In place of calculations or measurements, all entries below give a machine-learned model's estimate of what the named method would yield. Some random noise has been added.

For an interface between NbB2 and Si(110) containing Mo at an interstitial site (remark: an idealized interface), the segregation energy (dopant energy at the best interface site minus that inside the semiconductor) at the ML-predicted r2SCAN level of theory is -1.1 eV.
We report the ML-predicted r2SCAN segregation energy (dopant energy at the best interface site minus that inside the semiconductor) for the TiN (rock salt)/Si(111) heterointerface hosting a substitutional Sb atom (remark: an idealized interface) as -0.8 eV.
The segregation energy (negative when the best interface site is more stable than a site inside the semiconductor) obtained with ML-predicted r2SCAN for the Sc3Si5 (AlB2 type with ordered vacancies)/Si(001) heterointerface hosting interstitial Co (remark: an idealized interface) is about -2.7 eV.
Property: segregation energy; system: interstitial Sc at the interface of SiGe(110) with an overlayer of V3Ge (remark: an idealized interface); ML-predicted r2SCAN value: -2.2 eV.
With the ML-predicted r2SCAN functional, the segregation energy (dopant energy at the best interface site minus that inside the semiconductor) for an extra Cl atom between lattice sites at the interface of amorphous Al2O3 on Si3Ge(001) (remark: an idealized interface; a learned potential made the glass) works out to -2.44 eV.
In the ML-predicted r2SCAN description of the Ge_Si substitutional defect at the interface between Ti (hcp) and Si(110) (remark: an idealized interface), the best-site segregation energy is 0.05 eV.
With exchange and correlation described by ML-predicted r2SCAN, the best-site segregation energy for S occupying one Si site at the buried interface of VSi2 (CrSi2 type)-covered SiGe(001) (remark: an idealized interface) is about -2.8 eV.
For the S interstitial at the interface of ReSi (relaxed from COD 4124670) on SiGe(001) (remark: an idealized interface), the dopant segregation energy (best interface site relative to the semiconductor interior, negative if the interface is preferred) at the ML-predicted r2SCAN level of theory is -3.24 eV.
The ML-predicted r2SCAN value of the energy of segregation (dopant at the optimal interface site minus dopant in the semiconductor) for an interstitial S atom at the interface of Si(001) with an overlayer of Y2C (remark: an idealized interface) is -3.60 eV.
For a system consisting of a single Mo interstitial placed at the Gd-on-SiGe(001) interface (remark: an idealized interface), the ML-predicted r2SCAN bulk-to-interface transfer energy (dopant energy at the best interface site minus that in the semiconductor) is -4.72 eV.
